Estimates, from a fitted model

For each compound: ML-estimated formation enthalpy [eV/atom]; ML-estimated atomic volume Ω [Å³ per atom]; ML-estimated thermal expansion coefficient α [×10⁻⁶ K⁻¹]; ML-estimated compression modulus [gigapascals]
CePt₂: -1.05 19.33 10.4 159
Pt₃Ta₂: -0.67 15.96 7.9 255
H₃O₃Rh: -0.97 7.79 15.4 77
BiCa: -0.88 32.3 19.6 36.2
Ce₂₃Sr₆: -0.02 40.3 13.0 16.8
BaCl₂Cs₃I₉Y₂: -1.92 44.4 31.7 13.0
ordered Cs₀.₅K₀.₅H: -0.29 27.4 29.2 11.0
AgGe₃: 0.09 20.1 13.2 73
AgAsF₆: -2.02 14.02 26.9 19.4
Br₉C₃CdRbY₆: -1.64 27.5 19.5 30.5
Cl₉Rb₃Sb₂: -1.54 31.8 33.6 14.7
Sm₀.₁Nd₀.₉CoO₂.₉₈₅: -2.60 10.86 9.9 177
CaPd₃: -0.54 17.01 14.5 122
CaKN: -0.49 21.2 20.3 47.8
KZnBr3: -1.53 31.0 32.2 14.3
Cl₆GdNaRb₂: -2.43 29.9 28.9 21.7